Estimates, from a fitted model

Columns: ML-estimated band gap [electron volts]; ML-estimated volume per atom [Å³]; ML-estimated enthalpy of formation [eV/atom]
NdMg2O5: 4.7 11.68 -2.81
CsGdSe2: 3.1 32.8 -1.98
P-1 Bi3AsO7: 3.0 15.14 -1.36
Tl2CoP4C4: 1.8 20.3 0.36
CsHf1.1W0.9O6 (Fd-3m, no. 227): 3.5 15.71 -2.85
magnesium germanium phosphide: 2.1 21.9 -0.41
Li2Cu2SnS4: 1.8 19.03 -0.80
Al0.75Ga0.25Mo4S8: 0.62 17.77 -0.97
Al0.86Y0.14N: 4.8 11.23 -1.64
CsVWO5: 1.8 16.70 -2.42
PbBr0.1Cl0.9F: 4.7 20.5 -1.85
Fm-3m Na1.8Ag0.2O: 2.8 14.97 -1.32
KSnAs3Te3: 1.0 31.5 -0.31
Sn0.95Si0.05O2 (P4_2/mnm, no. 136): 3.9 11.62 -2.04
Zn1.9Hg0.1In2S5 (R3m, no. 160): 2.7 22.3 -0.78
NaIn0.9Y0.1Te2O6: 4.1 14.86 -1.55
Cs2CdTa(SF)S3: 3.2 28.5 -1.58
Mn0.94Li0.06Se: 2.8 22.8 -0.84
Zr3Mo0.1W0.9N6: 1.9 12.01 -1.32
Cmcm LaAgSCl2: 3.1 24.3 -1.89
SnTe0.783Se0.087S0.1I0.03: 0.40 30.9 -0.32
Ba3Cr2(VSe4)4: 0.78 25.9 -1.09
Cs2Mg3Te4: 3.2 37.2 -1.21
Ta3Cl8: 1.2 22.9 -1.44